Rough figures, taken from calculations and perturbed at random

approximate HSE06 gives Ca migration by the interstitial mechanism in HfO2 [Pca21] (polar orthorhombic, charge +2) (remark: r2SCAN's barrier changed by +0.47 eV from the smaller supercell to the larger, so it may not be converged in the cell's size) an Em along [0 0 1] of 1.61 eV. approximate HSE06 predicts that the (La_Hf–Ta_Hf) defect complex in hafnium zirconate (HfZrO4) [Pc, monoclinic] (compositionally ordered alloy) has an E_bind for (La_Hf–Ta_Hf)⁻² formed from La_Hf⁻¹ + Ta_Hf⁻¹ (positive = bound) of -0.5 eV.